Estimates for ideal, clean interfaces

formula; functional; remark; work of separation per unit area [J m-2]
RbTmS2(0001)/BeO(10-10) interface; ML-predicted r²SCAN+rVV10; -; 0.23
C2/m TaTe2(20-1) on I4/mmm NbPd3(112); ML-predicted r²SCAN+rVV10; -; 1.51
TiAlN2(001) [rock salt (100)]/Ag(100) interface; ML-predicted r²SCAN+rVV10; -; 2.01
NbO(100)/ZrCoBi(110) interface; ML-predicted r²SCAN+rVV10; this method failed a lab check: work of separation; 2.8
WB2(0001)/PtSi(011) interface; ML-predicted r²SCAN+rVV10; -; 4.01
P4/mbm YB4(001) on Pm-3m SmRh(100); ML-predicted r²SCAN+rVV10; -; 4.56
Yb(100)/Ru(10-10) interface; ML-predicted r²SCAN+rVV10; -; 3.09
Cmcm Pd3Te2(010) on R-3c LaCuO3(10-14); ML-predicted r²SCAN+rVV10; -; 1.32
VNi3(101)/Pd2Si(10-10) interface; ML-predicted r²SCAN+rVV10; -; 4.46
Fe3Si(111)/InP(111)B interface; ML-predicted r²SCAN+rVV10; this method failed a lab check: work of separation; 3.14
Pd3B(010)/Ca2Ga2O5(010) interface; ML-predicted r²SCAN+rVV10; this method failed a lab check: work of separation; 1.36
P-6m2 WN(10-12) on Fm-3m LiH(100); ML-predicted r²SCAN+rVV10; this method failed a lab check: work of separation; 2.25
NiF2(101)/WS2(0001) interface; ML-predicted r²SCAN+rVV10; -; 0.29
Al(100)/MoSe2(0001) interface; ML-predicted r²SCAN+rVV10; this method failed a lab check: work of separation; 0.42
TaSb2(20-1)/ZrN(100) interface; ML-predicted r²SCAN+rVV10; -; 1.59
Pm-3m AuZn(111) on P-3m1 ZrSe2(0001); ML-predicted r²SCAN+rVV10; this method failed a lab check: work of separation; 0.72